Estimates for ideal, clean interfaces

| formula | functional | remark | result |
|---|---|---|---|
| cubic TaC(100)/tetragonal FePd(001) junction | ML-predicted r2SCAN+rVV10 | - | separation work 4 J m⁻² |
| Pm-3m LaZn(100) on F-43m GaSb(100) | ML-predicted r2SCAN+rVV10 | this method failed a lab check: work of separation | separation work 2.1 J m⁻² |
| hexagonal Hf$_5$Al$_3$N(0001)/cubic Cs$_2$TeBr$_6$(111) junction | ML-predicted r2SCAN+rVV10 | this method failed a lab check: work of separation | separation work 1.7 J m⁻² |
| 413 MAX phase AlTi$_4$N$_3$(0001)/orthorhombic TlI(001) junction | ML-predicted r2SCAN+rVV10 | this method failed a lab check: work of separation | separation work 1.4 J m⁻² |
| wurtz-stannite Cu$_2$ZnSiS$_4$(010)/tetragonal AgAlSe$_2$(103) junction | ML-predicted r2SCAN+rVV10 | - | separation work 0.4 J m⁻² |
| Pnma CoB(001) on P63/mmc Mg(10-10) | ML-predicted r2SCAN+rVV10 | - | separation work 3.6 J m⁻² |
| cubic LiZn(110)/tetragonal GeO$_2$(110) junction | ML-predicted r2SCAN+rVV10 | this method failed a lab check: work of separation | separation work 2 J m⁻² |
| tetragonal NbPd$_3$(001)/hcp Os(0001) junction | ML-predicted r2SCAN+rVV10 | - | separation work 5.5 J m⁻² |
| rhombohedral Sb(01-15)/hexagonal Nb$_3$Te$_4$(10-10) junction | ML-predicted r2SCAN+rVV10 | - | separation work 0.8 J m⁻² |
| C15 HfMo$_2$(110)/hexagonal TiB$_2$(10-11) junction | ML-predicted r2SCAN+rVV10 | - | separation work 4.5 J m⁻² |
| Pm-3m TbMg(100) on Pm-3n Nb3Au(111) | ML-predicted r2SCAN+rVV10 | - | separation work 3.2 J m⁻² |
| I4/mmm In(101) on I4/mcm Co2B(110) | ML-predicted r2SCAN+rVV10 | - | separation work 3.1 J m⁻² |
| hexagonal Mg(0001)/orthorhombic Sr$_3$P$_4$(110) junction | ML-predicted r2SCAN+rVV10 | this method failed a lab check: work of separation | separation work 0.7 J m⁻² |
| cubic MgAu(100)/hexagonal Nb$_3$Se$_4$(10-10) junction | ML-predicted r2SCAN+rVV10 | - | separation work 1.4 J m⁻² |
| Ga(010) on TiSi(110) (FeB structure) | ML-predicted r2SCAN+rVV10 | this method has passed no lab check, and failed one on pairs that react | ideal work of separation (W$_{sep}$) 2.1 J m⁻² |
| Pm-3m HoTl(100) on Pnma NiGe(001) | ML-predicted r2SCAN+rVV10 | - | separation work 3.2 J m⁻² |
| cubic CoSi(111)/cubic LaRh$_2$(111) junction | ML-predicted r2SCAN+rVV10 | - | separation work 3.7 J m⁻² |
| orthorhombic CrB(010)/antifluorite K$_2$Te(111) junction | ML-predicted r2SCAN+rVV10 | this method failed a lab check: work of separation | separation work 0.5 J m⁻² |
| Fm-3m LaS(100) on I-4 Ni3P(110) | ML-predicted r2SCAN+rVV10 | - | separation work 2 J m⁻² |
| rutile IrO$_2$(110)/trigonal SnS$_2$(0001) junction | ML-predicted r2SCAN+rVV10 | this method failed a lab check: work of separation | separation work 0.4 J m⁻² |
| hexagonal Dy(10-10)/perovskite Ti$_3$AlC(110) junction | ML-predicted r2SCAN+rVV10 | - | separation work 3.2 J m⁻² |
| antifluorite Ir$_2$P(111)/trigonal Ti$_2$O(01-11) junction | ML-predicted r2SCAN+rVV10 | - | separation work 3.9 J m⁻² |
| hexagonal ZrB$_2$(0001)/orthorhombic PtGeSe(010) junction | ML-predicted r2SCAN+rVV10 | this method failed a lab check: work of separation | separation work 3.1 J m⁻² |
| cubic MgPd(110)/orthorhombic Na$_2$PtO$_2$(011) junction | ML-predicted r2SCAN+rVV10 | this method failed a lab check: work of separation | separation work 0.7 J m⁻² |
| orthorhombic VB(010)/hexagonal Cd(10-11) junction | ML-predicted r2SCAN+rVV10 | - | separation work 3 J m⁻² |
| tetragonal SrHCl(001)/tetragonal MgF$_2$(110) junction | ML-predicted r2SCAN+rVV10 | - | separation work 0.3 J m⁻² |
| hexagonal NbB$_2$(0001)/CsCl-type NdZn(100) junction | ML-predicted r2SCAN+rVV10 | - | separation work 3.7 J m⁻² |
| cubic RbBr(100)/cubic CaTe(100) junction | ML-predicted r2SCAN+rVV10 | - | separation work 0.2 J m⁻² |
| tetragonal PtS(101)/monoclinic InTaO$_4$(11-1) junction | ML-predicted r2SCAN+rVV10 | - | separation work 1.2 J m⁻² |
| Ca(111) on InTaO$_4$(−111) | ML-predicted r2SCAN+rVV10 | this method failed a lab check: a work of adhesion's change between two substrates | ideal work of separation (W$_{sep}$) 3 J m⁻² |
| P21/c Pt5Se4(001) on Fd-3m LaRu2(110) | ML-predicted r2SCAN+rVV10 | - | separation work 2.8 J m⁻² |
| orthorhombic Pt$_3$Ge$_2$(100)/monoclinic YTaO$_4$(010) junction | ML-predicted r2SCAN+rVV10 | this method failed a lab check: work of separation | separation work 0.9 J m⁻² |